A fitted model's guesses for real and hypothetical materials (not simulated directly).

[ML-DFT (r2SCAN)] Ag2Au4InGa3 (P-4m2): real dielectric function ε_1(633 nm) = -21.5
[ML-DFT (r2SCAN)] LaY₂TiAu₄ (P3m1): real dielectric function ε_1(633 nm) = -5.1
[ML-DFT (r2SCAN)] Mg₂In₁₅Ga₂ (R-3m): real dielectric function ε_1(633 nm) = -41.2
[ML-DFT (r2SCAN)] Mg₄Ti₃CuGe (I-4m2): real dielectric function ε_1(633 nm) = -1.6
[ML-DFT (r2SCAN)] CaRuCuGa (Pmmm): real dielectric function ε_1(633 nm) = -2.1
[ML-r²SCAN+rVV10] Ca₂InSbAs (P2₁/m): real dielectric function ε_1(633 nm) = 5.3
[ML-DFT (r2SCAN)] Mg₃AuAg (Pmma): real dielectric function ε_1(633 nm) = -21.0
[ML-DFT (r2SCAN)] Li₈Ag₃Sb₇Pd₂₁Au (P2₁/m): real dielectric function ε_1(633 nm) = -4.6